# Output of a DFT surrogate for materials that may not exist

ML-r²SCAN predicts that La2BeCuSiO7 in Pmm2 has a low-frequency dielectric constant of 15.1.

ML-r²SCAN predicts that amorphous iron-cobalt-zirconium (42 at.% Fe, 42 at.% Co and 16 at.% Zr) (remark: a learned potential made the glass) has a formation energy per atom of 0.00 eV atom⁻¹.

ML-r2SCAN+rVV10 predicts that C8H14N4O in P-1 has a CBM effective mass of 5.6 m_e.

ML-r²SCAN gives Ir2Se3P10 in P21/c an average lattice thermal conductivity κL at 300 K without isotope scattering (Boltzmann transport equation, r2SCAN) of 19.5 W/m-K.

ML-r²SCAN gives the Nb impurity in Ru at T = 900 K a free energy change per solute atom on segregation from the bulk to grain boundaries of -0.31 eV.

ML-r2SCAN+U gives lithium hexafluoromolybdate(IV) (Li2MoF6) in P42/mnm a hole effective mass mh* of 12.1 m_e.

ML-r²SCAN gives RhPb/AlGaAs2 (001) an interfacial energy of 0.61 J/m2.

ML-r2SCAN with HSE06 band edges gives Se on the Sr site (Se_Sr) in Se5SrZn4 in R3m (remark: further charges may be stable) a (0/+1) thermodynamic transition level above the valence band edge of 0.40 eV.